Calculated results with some random noise added

HfO2 (Pca21), nearest-neighbour pair of one Sr atom in place of a host Hf atom and Sc at a site normally held by Hf / approximate HSE06 (remark: the host may rearrange around Sc_Hf–Sr_Hf(+1)) / position of the +1/0 level above the VBM: 0.61 eV